Output of a DFT surrogate for possibly hypothetical materials (not calculations).

compound, symmetry, case, theory, remark, result
"Ba2ZrS4(001) on cubic CdSe(110), lattice match 2", -, -, ML-r2SCAN+rVV10, this method failed a lab check, work of separation 0.5 J/m²
Pnma SrCO3(101) on P-4m2 HgCdTe2(100) [zincblende (110)], -, -, ML-r2SCAN+rVV10 with HSE06 band edges, -, valence offset (film less substrate) -2.3 eV
hexagonal Mo2Tc2C3, "P63/mmc, No. 194", (0001)-oriented surface, ML-GGA-PBEsol, -, work function 4.4 eV
film of VPt3 on AlSb(001), -, -, ML-r2SCAN with HSE06 band edges, this method failed a lab check, electron barrier 1.1 eV
"GaSb/AlSb0.8125P0.1875 heterojunction, strained to In0.25Al0.75As (001)", -, -, ML-HSE06 + spin-orbit coupling, this method failed a lab check, electron barrier from the first layer into the second -0.2 eV
monoclinic LaBiO3, "C2/m, No. 12", -, ML-r2SCAN meta-GGA, -, electronic permittivity 4.7
Bi2O3(−101) (bismite type)/Co(0001) interface, -, -, ML-r2SCAN+rVV10 with HSE06 band edges, -, electron barrier 1.4 eV
PbBe3O4, P-62c, (10-10) surface, ML-r2SCAN meta-GGA, -, surface energy 0.8 J/m²